{"formula": "MoN(10−10) covered by Ca(111)", "xc": "ML-r²SCAN+rVV10", "interfacial distance [angstrom]": 1.8}
{"formula": "ScB2(10−11) covered by Re(0001)", "xc": "ML-r²SCAN+rVV10", "interfacial distance [angstrom]": 1.8}
{"formula": "Cu(001) on HfGeO4(112) (scheelite structure)", "xc": "ML-r²SCAN+rVV10", "interfacial distance [angstrom]": 1.5}
{"formula": "V(110) on Ga2O3(11−20) (corundum structure)", "xc": "ML-r²SCAN+rVV10", "interfacial distance [angstrom]": 1.1}
{"formula": "Pb(111) on Ta-ended Ta2B(001) (CuAl2 structure)", "xc": "ML-r²SCAN+rVV10", "interfacial distance [angstrom]": 2.5}
{"formula": "NaCl(110) covered by Os(0001)", "xc": "ML-r²SCAN+rVV10", "interfacial distance [angstrom]": 2.6}
{"formula": "baddeleyite-structured HfO2(−111) covered by Cu3Au(111)", "xc": "ML-r²SCAN+rVV10", "interfacial distance [angstrom]": 1.8}
{"formula": "NbO(110) covered by Ni(111)", "xc": "ML-r²SCAN+rVV10", "interfacial distance [angstrom]": 1.8}
{"formula": "Si2N2O(010) covered by Fe(110)", "xc": "ML-r²SCAN+rVV10", "interfacial distance [angstrom]": 1.6}
{"formula": "O-terminated PdCoO2(0001) covered by La(111)", "xc": "ML-r²SCAN+rVV10", "interfacial distance [angstrom]": 1.5}
{"formula": "LaGaO3(120) covered by Na(110)", "xc": "ML-r²SCAN+rVV10", "interfacial distance [angstrom]": 1.3}
{"formula": "TaN-terminated tungsten carbide-structured TaN(10−11) covered by Pb(111)", "xc": "ML-r²SCAN+rVV10", "interfacial distance [angstrom]": 2.5}